* In2TeO5 (space group Pnma), (210) surface: ML-r2SCAN+rVV10 ionization energy 6.39 eV
* (211)-oriented CaNb2O4 surface (space group Pmma, #51): ML-r2SCAN meta-GGA ionization energy 3.31 eV